Calculated results with some random noise added

Al2O3 in R-3c, vacancy-mediated S diffusion, corundum, on O's site, paired with a vacancy of O, charge 0 | approximate HSE06 (remark: At the highest saddle the closed shell isn't the lowest electronic state) | activation energy for migration (within the (0 0 1) plane): 4.95 eV